Surrogate-model predictions

hexagonal titanium monoselenide (10-10)/hexagonal Pt2Ge(10-11) interface by estimated r2SCAN+rVV10 => work of separation per unit area 2.08 J m⁻²
cubic lanthanum monoselenide (100)/B3 aluminum antimonide (110) interface by estimated r2SCAN+rVV10 (remark: this method failed a lab check: work of separation) => work of separation per unit area 0.98 J m⁻²
cubic TaIr3(110)/orthorhombic strontium hafnate (010) interface by estimated r2SCAN+rVV10 (remark: this method failed a lab check: work of separation) => work of separation per unit area 2.61 J m⁻²
hexagonal nickel antimonide (0001)/cubic V3Ge(111) interface by estimated r2SCAN+rVV10 => work of separation per unit area 4.47 J m⁻²
cerium(001)/lithium aluminate (100) (γ-LiAlO2 structure) by estimated r2SCAN+rVV10 (remark: this method failed a lab check: a work of adhesion's change between two substrates) => interface separation energy 0.66 J m⁻²
tetragonal trinickel phosphide (101)/hexagonal titanium(0001) interface by estimated r2SCAN+rVV10 => work of separation per unit area 4.83 J m⁻²
body-centered cubic tantalum(111)/cubic TaIr3(111) interface by estimated r2SCAN+rVV10 => work of separation per unit area 4.86 J m⁻²
chalcopyrite copper aluminum ditelluride (110)/monoclinic SrBi2O4(100) interface by estimated r2SCAN+rVV10 => work of separation per unit area 0.8 J m⁻²
triclinic magnesium pyrovanadate (001)/B3 aluminum antimonide (110) interface by estimated r2SCAN+rVV10 => work of separation per unit area 0.74 J m⁻²
body-centered tetragonal protactinium(101)/wurtzite-stannite Cu2MgSiS4(010) interface by estimated r2SCAN+rVV10 (remark: this method failed a lab check: work of separation) => work of separation per unit area 1.96 J m⁻²
face-centered cubic gold(111)/orthorhombic SrCaGe(100) interface by estimated r2SCAN+rVV10 (remark: this method failed a lab check: work of separation) => work of separation per unit area 1.75 J m⁻²
Pnma SrRuO3(010) on Fm-3m Pt(110) by estimated r2SCAN+rVV10 => work of separation per unit area 2.49 J m⁻²
Pt3Sn(111)/molybdenum monocarbide (10−11) (tungsten carbide structure) by estimated r2SCAN+rVV10 (remark: this method has passed no lab check, and failed one on pairs that react) => interface separation energy 3.37 J m⁻²
I41md NbP(101) on Immm Na2PtO2(010) by estimated r2SCAN+rVV10 (remark: this method failed a lab check: work of separation) => work of separation per unit area 1.32 J m⁻²
P4/nmm BiOF(001) on I4/mmm Sr4P2O(101) by estimated r2SCAN+rVV10 => work of separation per unit area 0.89 J m⁻²
I-42m Cu2CdGeTe4(001) on Pnnm PtO2(110) by estimated r2SCAN+rVV10 => work of separation per unit area 1.06 J m⁻²